At the ML-r²SCAN+rVV10 level, the (101) surface of CdZn2S3 [Fdd2] shows an ionization potential of 6.32 eV. According to ML-r²SCAN, the (110) facet of BiLu3S6 [Ia-3] has an ionization potential of 5.80 eV. According to ML-r²SCAN+U, the (102) surface of CaYFeO4 [P4/nmm] has an ionization potential of 4.89 eV. According to ML-r²SCAN, the (111) facet of yttrium orthovanadate [Cmmm] has an ionization potential of 6.62 eV. At the ML-r²SCAN+rVV10 level, the (100) facet of Br2HfSe2 [C2/m] shows an ionization potential of 5.89 eV. According to ML-PBEsol, the (01-12) surface of ScV2O4 [P3121] has an ionization potential of 3.18 eV. According to ML-r²SCAN, the (10-13) facet of BClK4N2 [P63/mmc] has an ionization potential of 1.93 eV. At the ML-r²SCAN level, the (010) facet of CuKSe [Cmcm] shows an ionization potential of 3.56 eV. According to ML-r²SCAN+U+rVV10, the (100) facet of BiO4Y [I41md] has an ionization potential of 7.07 eV. At the ML-r²SCAN level, the (10-12) facet of Be5O20S2W3 [P3121] shows an ionization potential of 7.88 eV. According to ML-r²SCAN, the (001) facet of Au4CaMgO8 [I-4] has an ionization potential of 6.24 eV. At the ML-r²SCAN level, the (021) facet of BrEuO2Sb [Cmcm] shows an ionization potential of 2.89 eV. At the ML-r²SCAN level, the (010) facet of copper metaborate [P21/c] shows an ionization potential of 6.89 eV. According to ML-r²SCAN, the (010) surface of RuSe2 [Pnnm] has an ionization potential of 4.97 eV. At the ML-r²SCAN level, the (10-17) facet of Ag3As12Au3Si10 [R3m] shows an ionization potential of 5.02 eV. At the ML-r²SCAN+rVV10 level, the (221) facet of AlGeHgI [Pmma] shows an ionization potential of 5.12 eV. According to ML-r²SCAN, the (013) facet of MoO6Sc2 [P2/c] has an ionization potential of 7.19 eV. According to ML-r²SCAN, the (001) facet of O6Rb2SeW [Pnma] has an ionization potential of 5.78 eV. According to ML-r²SCAN+rVV10, the (001) facet of Ag2MgSiTe4 [I-42m] has an ionization potential of 5.05 eV. At the ML-r²SCAN level, the (12-30) surface of RaGa4O7 [P63/m] shows an ionization potential of 6.01 eV. At the ML-r²SCAN level, the (0001) facet of strontium metaniobate [P-31m] shows an ionization potential of 5.28 eV. According to ML-r²SCAN, the (001) facet of O12Te3W [P2] has an ionization potential of 8.05 eV. At the ML-r²SCAN level, the (001) surface of SiSe3 [P21] shows an ionization potential of 5.84 eV. According to ML-r²SCAN+rVV10, the (0001) facet of As3IO9Sr2 [P-3] has an ionization potential of 7.50 eV. According to ML-r²SCAN+U, the (110) surface of MgTi2O5 [Cmcm] has an ionization potential of 7.04 eV. At the ML-r²SCAN level, the (010) surface of GaAlCl4 [Pnna] shows an ionization potential of 7.32 eV. At the ML-r²SCAN level, the (11-20) facet of AlAsCdSe [P3m1] shows an ionization potential of 5.77 eV. According to ML-r²SCAN, the (010) facet of GeO5Sc2 [P-1] has an ionization potential of 6.83 eV. According to ML-r²SCAN, the (11-20) facet of HfN2Sr [R-3m] has an ionization potential of 2.73 eV. At the ML-r²SCAN+rVV10 level, the (10-10) surface of Cs6GeSe4 [P63mc] shows an ionization potential of 1.93 eV. According to ML-r²SCAN+rVV10, the (110) surface of Tl2GeSe5 [I4/mcm] has an ionization potential of 4.64 eV. At the ML-r²SCAN level, the (012) facet of AgO8P2Zn2 [P21/c] shows an ionization potential of 7.21 eV.